crystalline HfYN2/amorphous Al2O3 interface by ML-r2SCAN (remark: a learned potential made the glass) => ideal work of separation with unrelaxed surfaces 1.72 J/m2
largely disordered Lu3W/amorphous ZrO2 interface by ML-r2SCAN (remark: a learned potential made the glass) => ideal work of separation with unrelaxed surfaces 5.17 J/m2
crystalline VWN2/amorphous Al2O3 interface, with 4.5 interfacial O atoms per nm² by ML-r2SCAN (remark: a learned potential made the glass) => ideal work of separation with unrelaxed surfaces 3.02 J/m2
MgPd/amorphous Al2O3 interface by ML-r2SCAN (remark: a learned potential made the glass) => ideal work of separation with unrelaxed surfaces 1.63 J/m2
largely disordered Hf3La/amorphous ZrO2 interface by ML-r2SCAN (remark: a learned potential made the glass) => ideal work of separation with unrelaxed surfaces 4.54 J/m2
Zr3Al/amorphous HfO2 interface by ML-r2SCAN (remark: a learned potential made the glass) => ideal work of separation with unrelaxed surfaces 3.33 J/m2
Ag3Ca/amorphous HfO2 interface by ML-r2SCAN (remark: a learned potential made the glass) => ideal work of separation with unrelaxed surfaces 1.98 J/m2
crystalline TiZrC2/amorphous ZrO2 interface, with 7 interfacial O atoms per nm² by ML-r2SCAN (remark: a learned potential made the glass) => ideal work of separation with unrelaxed surfaces 3.27 J/m2
FeNb/amorphous HfO2 interface, with 4.5 interfacial O atoms per nm² by ML-r2SCAN (remark: a learned potential made the glass) => ideal work of separation with unrelaxed surfaces 3.25 J/m2
Ta3Bi/amorphous Al2O3 interface by ML-r2SCAN (remark: a learned potential made the glass) => ideal work of separation with unrelaxed surfaces 0.48 J/m2
Sr on amorphous Al2O3 with 7 O/nm² between them by ML-r2SCAN (remark: a learned potential made the glass) => ideal work of separation with unrelaxed surfaces 2.44 J/m2
crystalline Tc on amorphous HfO2 with 7 O/nm² between them by ML-r2SCAN (remark: a learned potential made the glass) => ideal work of separation with unrelaxed surfaces 2.21 J/m2